Machine-learning estimates, not calculations

formula; space group; system; method; result
SiC; -; Ni_Si–V_Si complex in charge state +1, 4H; surrogate r2SCAN; migration energy 4.34 eV
HfO2; P21/c; C_O–V_O pair in the -2 charge state, monoclinic; ML-r2SCAN; diffusion barrier 3.24 eV
zinc-blende InP; -; -2 state of the interstitial C atom; surrogate HSE06; hopping barrier for long-range diffusion 1.38 eV
GeO2; P42/mnm; Fe in interstitial configuration [+2], rutile; surrogate r2SCAN; hopping barrier for long-range diffusion 0.78 eV